Surrogate-model predictions

Fm-3m Fe3Si(110) on Fm-3m Pt(100) by surrogate r²SCAN+rVV10 -> interfacial work of separation 5.27 J m⁻²
Pm-3m NdCd(111) on P-3m1 HfSe2(0001) by surrogate r²SCAN+rVV10 (remark: this method failed a lab check: work of separation) -> interfacial work of separation 1.36 J m⁻²
monoclinic NbSe3 (001)/tetragonal Nb5Si3 (100) interface by surrogate r²SCAN+rVV10 -> interfacial work of separation 2.68 J m⁻²
Na (110)/MgO (110) stack by surrogate r²SCAN+rVV10 (remark: this method failed a lab check: a work of adhesion's change between two substrates) -> interfacial work of separation 1.08 J m⁻²
hexagonal Cr2AlC (10-10)/tetragonal Pt2Si (112) interface by surrogate r²SCAN+rVV10 -> interfacial work of separation 2.19 J m⁻²
Bi (0001)/Y-terminated YB2 (11−21) stack by surrogate r²SCAN+rVV10 (remark: this method has passed no lab check, and failed one on pairs that react) -> interfacial work of separation 1.29 J m⁻²
Fd-3m HfMo2(110) on Imm2 Cu2SnTe3(010) by surrogate r²SCAN+rVV10 -> interfacial work of separation 2.75 J m⁻²
hexagonal MnBi (10-10)/orthorhombic ZrGe (010) interface by surrogate r²SCAN+rVV10 -> interfacial work of separation 1.55 J m⁻²
Fd-3m TiW(111) [bcc (111)] on Fm-3m Co2FeAl(111) by surrogate r²SCAN+rVV10 -> interfacial work of separation 4.96 J m⁻²
tetragonal La2BiO2 (101)/cubic NbN (100) interface by surrogate r²SCAN+rVV10 -> interfacial work of separation 1.03 J m⁻²
orthorhombic Fe3C (010)/orthorhombic CaAg (010) interface by surrogate r²SCAN+rVV10 -> interfacial work of separation 2.14 J m⁻²
cubic Cr (100)/hexagonal TiB2 (0001) interface by surrogate r²SCAN+rVV10 -> interfacial work of separation 5.55 J m⁻²